Task: estimate the ML-r²SCAN result for Y4Pt3Co (space group Imm2).
Answer: plasmonic quality −ε1/ε2 at 633 nm 0.07

Q: What does ML-r²SCAN give for monoclinic Ca2Gd2Si4O13 (space group C2/c)?
A: The Poisson ratio is 0.299.

Q: What does ML-r²SCAN+U give for trigonal V2GaFeO6 (space group P-3)?
A: The estimated least direct gap is 0.85 eV.

Q: What does ML-r²SCAN give for hexagonal Fe4Ni4Sn15Rh12Au5 (space group P63/mmc)?
A: The mean interband ε2 from 800 to 2500 nm is 42.4.

Task: estimate the ML-r²SCAN result for cubic MgZrAuZn (space group F-43m).
Answer: lowest plasmon 13.1 eV

Q: What does ML-r²SCAN give for tetragonal Sr8Zn4NiIr3 (space group I-4)?
A: The reflectance (650 nm) is 50.0 %.

Task: estimate the ML-r²SCAN+U result for rhombohedral Er2HfVSr6 (space group R3) (remark: 4f levels left out).
Answer: estimated least direct gap slope with log volume 0.25 eV

Task: estimate the ML-r²SCAN result for tetragonal Sr2ZrGa3Al4 (space group P-4m2).
Answer: permittivity at 633 nm (ε2) 24.4

Task: estimate the ML-r²SCAN result for a (011)-oriented surface of monoclinic La4Cu3WO12 (space group P21/m).
Answer: estimated gap at face 0.50 eV

Task: estimate the ML-r²SCAN with HSE06 band edges result for a substitutional Te impurity at the O site (Te_{O}) in rhombohedral SrZr4(AsO4)6 (space group R-3) (under the most favorable growth conditions for the defect) (remark: further charges may be stable).
Answer: formation energy with Fermi level at valence band top (charge -1) 7.33 eV

Q: What does ML-r²SCAN give for hexagonal Fe4ZnGaN2 (space group P-6m2)?
A: The interband ε2 (0.5 eV) is 47.

Task: estimate the ML-r²SCAN+SOC result for hexagonal CaSr2Al6O12 (space group P-6).
Answer: r2SCAN gap with the coupling 4.32 eV

Q: What does ML-r²SCAN give for trigonal Y4Al3Sn3Ru2 (space group P3112)?
A: The resistivity times mean free path is 37.7 ×10⁻¹⁶ Ω m².

Q: What does ML-r²SCAN give for rhombohedral Zr8Ga14Co28Cu7Sn (space group R-3m)?
A: The size of the spin polarisation at Fermi level is 0.3 %.

Task: estimate the ML-r²SCAN+rVV10 result for tetragonal zinc fluoride (100) on a cubic lithium chloride (100) substrate.
Answer: interface dipole 0.54 eV

Q: What does ML-r²SCANh give for La6SiSn3W3O26 (space group P-1)?
A: The net moment is 0.000 μB per atom.